Properties predicted by machine learning for known or invented materials

Sb3Tl on amorphous HfO2 by ML-r2SCAN meta-GGA (remark: a learned potential made the glass) => work of adhesion W_ad for rigid separation 0.38 J/m2